ML estimates for materials that may not exist (not calculations)

With ML-r²SCAN, we obtain for Si6 Tc4 W3 Zr5 (Amm2) a compression modulus of 217 GPa. With ML-HSE06, we obtain for an arsenic self-interstitial in As1 Ga1 (F-43m) (remark: further charges may be stable) a (-/0) defect level above the top of the valence band of 0.98 eV. With ML-r²SCAN, we obtain for the (0001) surface of Au1 Pd1 Sb2 (P-3m1) a workfunction of 4.60 eV. Calculations on I4/mmm In(101) on R-3m CdCN2(01-12) with ML-r2SCAN+rVV10 (remark: this method failed a lab check) yield a work of interfacial separation of 0.53 J/m2.